## InP(001) with a LaNi₃ overlayer
ML-r2SCAN with HSE06 band edges results
remark: this method failed a lab check
n-SBH: 0.0 eV